Estimated by a model fitted to DFT

{"formula": "TiO₂", "sg": "I4₁/amd", "case": "interstitial zinc diffusion, anatase, +3 charge state", "xc": "ML-r2SCAN meta-GGA", "migration barrier [eV]": 0.95}
{"formula": "4H-SiC", "case": "pair made of a nitrogen interstitial and a substitutional titanium impurity at the carbon site", "xc": "estimated HSE06 hybrid DFT", "E_bind (energy cost of separating the pair) for (Ti_C-Nᵢ)•• formed from Ti_C• + Nᵢ• [eV]": 1.2}